Machine-learning estimates, not calculations

cubic RuAl(111)/tetragonal GeO2(100) interface by ML-r²SCAN+rVV10 (remark: this method failed a lab check: work of separation) => work of separation 1.99 J/m²
Al(111) on B-ended MoB2(0001) (rhombohedral MoB2 structure) by ML-r²SCAN+rVV10 (remark: this method has passed no lab check, and failed one on pairs that react) => work of separation 2.48 J/m²
η′-Cu6Sn5(100)/L12 HfIr3(100) interface by ML-r²SCAN+rVV10 => work of separation 3.83 J/m²
cubic HfRu(110)/wurtzite CuI(10-10) interface by ML-r²SCAN+rVV10 (remark: this method failed a lab check: work of separation) => work of separation 1.75 J/m²
hexagonal AuSn(0001)/TaN(10-10) (P-6m2) interface by ML-r²SCAN+rVV10 => work of separation 1.13 J/m²
P6222 NbSi2(10-10) on Fm-3m Pd(110) by ML-r²SCAN+rVV10 => work of separation 5.12 J/m²
TiO2(110) (P42/mnm)/orthorhombic BaZnOS(010) interface by ML-r²SCAN+rVV10 => work of separation 0.39 J/m²
cubic ZrRu(110)/tetragonal CuGaS2(110) interface by ML-r²SCAN+rVV10 (remark: this method failed a lab check: work of separation) => work of separation 2.39 J/m²
P213 PtAl(111) on Pnma Pt2Ge3(100) by ML-r²SCAN+rVV10 => work of separation 3.21 J/m²
β′-TaRu(101)/cubic CaTe(100) interface by ML-r²SCAN+rVV10 (remark: this method failed a lab check: work of separation) => work of separation 1.49 J/m²
P6/mmm HfB2(0001) on Fd-3m Ge(100) by ML-r²SCAN+rVV10 (remark: this method failed a lab check: work of separation) => work of separation 3.27 J/m²
half-Heusler TmNiSb(110)/cubic ScPdSb(110) interface by ML-r²SCAN+rVV10 => work of separation 3.02 J/m²
orthorhombic Nb3B4(001)/tetragonal CuBSe2(103) interface by ML-r²SCAN+rVV10 (remark: this method failed a lab check: work of separation) => work of separation 2.42 J/m²
orthorhombic CoGe2(201)/monoclinic HfSe3(101) interface by ML-r²SCAN+rVV10 (remark: this method failed a lab check: work of separation) => work of separation 0.78 J/m²
Pm-3m LaB6(111) on Pnma SrZnO2(001) by ML-r²SCAN+rVV10 (remark: this method failed a lab check: work of separation) => work of separation 1.36 J/m²
hexagonal Ru(0001)/tetragonal Ba2ZnN2(110) interface by ML-r²SCAN+rVV10 (remark: this method failed a lab check: work of separation) => work of separation 2.2 J/m²